Estimates, from a fitted model

Columns: ML-estimated static dielectric constant; ML-estimated shear modulus G [GPa]; ML-estimated highest phonon frequency [cm⁻¹]; ML-estimated band gap energy [eV]
SrHf0.6Ti0.4O3 (space group Pm-3m): 71 105 772 3.59
Ba2InNb0.85Ta0.15La0.036O6.054: 30.2 82 801 3.67
Y2ZnSe4 (space group Fd-3m): 13.0 24.2 245 1.76
cesium nitride Cs3N: 10.9 3.83 281 1.02
magnesium iron oxide Mg0.33Fe0.67O: 15.1 72 486 2.15
SiZn2: 20.3 51 263 0.90
zirconium platinum oxide Zr3PtO8: 20.7 84 772 2.71
Ba3Se4S: 11.3 16.1 331 1.85
SnCl0.6Br1.4: 27.1 8.8 221 3.36
Ga2WSe2O10 (space group Pnma): 15.4 33.8 973 3.88
Ag2Sn(HSe)6: 9.3 8.6 1945 1.91
Rb2Fe10H6O19: 14.5 42.2 1674 2.09
magnesium palladium oxide MgPdO3: 11.1 85 641 1.90
Sr5Ta2Si2B6O23: 11.0 51 1351 5.12
Ba2YbNbV0.0126Ti0.0054O6.036: 35.0 73 760 3.82
barium hafnium tin oxide BaHf0.5Sn0.5O3: 21.1 104 755 4.63